Machine-learning estimates, not calculations

formula & system & functional & pairing energy (> 0 is attractive) for neutral defects [eV] \\
\hline
4H-SiC & sodium in an interstitial position paired with a phosphorus substitutional on silicon & ML-HSE06 & 0.29 \\